- SnZn2O4 (Cmmm), Ga_{Zn} defect: ML-r²SCAN with HSE06 band edges (remark: further charges may be stable) trap level Et − Ev (+/0) 2.5 eV
- amorphous Ta0.77B0.23O2.27: ML-r²SCAN+rVV10 (remark: a learned potential made the glass) E-modulus 83 GPa
- WBaF7 (P2_1/c), evaluated at temperature T = 300 K: ML-r²SCAN+U κL (isotopically pure) 0.8 W/m·K
- Cs4Ti2Pt3O12 (R-3c): ML-DFT-r2SCAN predicted energy band gap 2.1 eV
- MnNiTl2O6 (I4/mmm): ML-r²SCAN+U hole eff. mass 1.5 m_0
- Ca2In on top of β-Ga2O3(-201): ML-DFT-r2SCAN interfacial energy -3.9 J/m2
- Y3Mg7Pt4 (C2/m): ML-DFT-r2SCAN E_form -0.8 eV per atom
- AgCuNiF6 (P-1): ML-DFT-HSE06 predicted energy band gap 1.8 eV
- Bi4CoY6Ca (Amm2): ML-DFT-r2SCAN predicted energy band gap 0.0 eV
- Zn2Be11S12 (C2): ML-DFT-HSE06 high-frequency relative permittivity 5.2
- CoWP2O8 (P2_1/m): ML-r²SCAN+U predicted energy band gap 1.8 eV
- barium in aluminum at 850 K: ML-DFT-r2SCAN Gibbs free energy of grain boundary segregation -2.2 eV
- CuRhFeSc (Pmmm): ML-DFT-r2SCAN modulus of elasticity in shear 57 GPa
- AuCa2GeSi2 (Fmmm), paired Ca-on-Si and Si-on-Ca antisites, charge: 0: ML-DFT-r2SCAN site-exchange energy for two neighboring atoms 3.7 eV
- Mg3InN3 (P41), (102) surface: an ML model of the study of adsorption in HSE06+D4 (starting from r²SCAN+rVV10's structures) O adsorption energy (HSE06+D4) 0.6 eV
- Sn2Cr3HfBa6O18 (P-3m1): ML-r²SCAN+U effective mass of electrons 10 m_0
- AlIn3O6 (P-1), paired Al-on-In and In-on-Al antisites, charge: 0: ML-DFT-r2SCAN site-exchange energy for two neighboring atoms 0.3 eV
- AlGa3Zn2O8 (R-3m): ML-DFT-HSE06 predicted energy band gap 4.7 eV
- Sc5Si3 on Si(001): ML-r²SCAN with HSE06 band edges (remark: this method failed a lab check) barrier height ΦBn 0.2 eV
- amorphous Al0.47Ti0.29Hf0.24O1.765: ML-DFT-r2SCAN (remark: a learned potential made the glass) εs 16
- BaPt2S3 (P41212), interstitial O, in the growth that favours it most: ML-r²SCAN with HSE06 band edges (remark: further charges may be stable) ΔHf (EF = E_VBM + Eg/2) 1.7 eV
- ErSi on top of O-terminated diamond(111): ML-DFT-r2SCAN interfacial energy -5.9 J/m2
- HfW2 on top of 3C-SiC(001): ML-DFT-r2SCAN interfacial energy 1.8 J/m2
- La2O (R-3m): ML-r²SCAN, quasi-harmonic to first order r2SCAN-calculated average linear thermal expansivity at T = 300 K 10 ppm/K